ML-HSE06 predicts that a Sn-for-Ga substitution in rhombohedral SrAcGaCuP3 [R-3, No. 148] (remark: further charges may be stable) has a (+/0) defect level above the top of the valence band of 0.76 eV.

ML-HSE06 gives a Ti-for-Al substitution in orthorhombic Ba3AlF9 [Pnma, No. 62] (remark: further charges may be stable) a (+/0) defect level above the top of the valence band of 4.48 eV.